Predictions of a model fitted to DFT for real and hypothetical materials (not calculations).

Q: What does ML-r2SCAN+rVV10 with HSE06 band edges give for SrO(001) covered by Sb(0001)?
A: The Schottky barrier Φn is 3.51 eV.

Q: What does ML-r²SCAN give for Mg8NbSb3N12 [P2]?
A: The estimated Eg is 2.22 eV.

Task: estimate the ML-HSE result for Ba2CaB6O12 [R-3c, #167].
Answer: electronic part of the relative permittivity (εel) 2.60

Q: What does ML-r2SCAN+rVV10 give for the SrWO4(001) [I41/a]/MgH2(110) [P42/mnm] interface (remark: this method failed a lab check)?
A: The ideal work of separation (W_sep) is 0.80 J m⁻².

Task: estimate the ML model of the study of a defect (r2SCAN+rVV10, against HSE06's band edges) result for interstitial H in As8S9 [P2/c] (remark: further charges may be stable).
Answer: ΔHf of the defect at EF = E_VBM + Eg/2 in its most favorable growth limit 1.35 eV

Q: What does ML-r²SCAN give for Ac3GaO6 [Cmc21, #36]?
A: The mh is 3.4 m₀.

Q: What does ML-r²SCAN give for the V2C–CdTe(110) interface?
A: The interface energy is 1.62 J m⁻².

Q: What does ML-r2SCAN+rVV10 give for a dilute Si solute in Sb (antimony) [R-3m, #166]?
A: The solution energy relative to the elemental solute is 0.69 eV.

Task: estimate the ML-r²SCAN result for BeGa2GeN4 [C2221] (remark: without LO-TO splitting).
Answer: highest phonon wavenumber at q = 0 (without LO–TO splitting) 801 cm⁻¹

Q: What does ML-r2SCAN and r2SCAN+rVV10 give for In2SnTe4H2S [P-42m, #111]?
A: The low-frequency dielectric constant is 14.5.

Task: estimate the ML-r²SCAN result for Ca3ErCoCu3Pd8 [Pm, #6].
Answer: intraband plasma frequency 3.19 eV

Task: estimate the ML-r²SCAN result for Eu8PtTa6WO32 [P1, #1].
Answer: estimated Eg 0.15 eV

Task: estimate the ML-r2SCAN+rVV10 with HSE06 band edges result for ScS(100) [Fm-3m] deposited on Sb2AsS2(20-1) [C2/m] (remark: this method failed a lab check).
Answer: Schottky barrier Φn 0.06 eV

Q: What does ML-HSE06+SOC give for Ga0.6875Al0.3125As/GaP0.625As0.375 on a (001) GaP substrate (remark: this method failed a lab check)?
A: The conduction band lineup (GaAs0.375P0.625 measured from Al0.3125Ga0.6875As) is 0.11 eV.

Q: What does ML-r²SCAN give for RbWO3Cl [P21/m, #11] (300 K)?
A: The lattice thermal conductivity without isotope scattering is 1.07 W/m·K.

Task: estimate the ML-HSE result for a F interstitial (F_i) in BaGe2F10 [C2/c, #15] (remark: further charges may be stable).
Answer: (+/0) donor level above the valence band 1.57 eV

Q: What does ML-HSE06+SOC give for GaAs0.6875Sb0.3125/GaAs0.9375Sb0.0625 on GaP(001) (remark: this method failed a lab check)?
A: The conduction band lineup (GaAs0.9375Sb0.0625 measured from GaAs0.6875Sb0.3125) is 0.06 eV.

Task: estimate the ML-HSE result for a vacant O site (VO) in Ra2PO2N2H [Pnma, #62] (remark: further charges may be stable).
Answer: (+/0) donor level above the valence band 1.68 eV

Q: What does ML-r²SCAN give for the interface between Sr3Sb and amorphous HfSiO4, with 2 interfacial O atoms per nm² (remark: a learned potential made the glass; this method failed a lab check)?
A: The effective work function is 3.63 eV.

Q: What does ML-HSE give for Na2Sn2SbO2F7 [P21/c, #14]?
A: The electronic part of the relative permittivity (εel) is 2.70.

Task: estimate the ML-r2SCAN with HSE06 band edges result for N at the S position (NS) in Ag2HgSiS4 [Pmn21, #31] (growth conditions most conducive to defect formation) (remark: further charges may be stable).
Answer: defect formation enthalpy with the Fermi energy at midgap 2.84 eV

Q: What does ML-r²SCAN give for the interface between AgLa and amorphous Al2O3 (remark: a learned potential made the glass; this method failed a lab check)?
A: The effective work function is 3.40 eV.

Q: What does an ML model of a dielectric-dependent hybrid+SOC give for KNbO3/Sr0.5Ba0.5TiO3 on a (001) BaTiO3 substrate (remark: this method failed a lab check)?
A: The conduction band lineup (Ba0.5Sr0.5TiO3 measured from KNbO3) is 0.53 eV.

Q: What does ML-r²SCAN give for a (11-20) slab of Li2VHg2Au2F16 [R-3, #148]?
A: The VBM depth below vacuum is 7.92 eV.